Estimated by a model fitted to DFT

crystal  symmetry  case  method  remark  result
HfO2  Pca21  Si substituting O and migrating via a O vacancy, q = -2, polar orthorhombic  ML-HSE06  -  long-range migration barrier 3.32 eV
wurtzite AlN  -  substitutional Ag on the Al site immediately neighbouring Ta substituting for Al  ML-HSE06  shallow levels aren't counted  energy of the -1/-2 transition below the conduction band bottom 0.29 eV
monoclinic ZrO2  P21/c  substitutional tin on the zirconium sublattice beside scandium at a zirconium site  ML-estimated HSE06  -  reaction energy gain for Sc_Zr(-1) + Sn_Zr(-2) → Sc_Zr–Sn_Zr(-3) -0.22 eV
wurtzite GaN  -  Be_Ga substitution next to Br replacing a N atom  ML-HSE06  -  binding energy evaluated at mid-gap 2.01 eV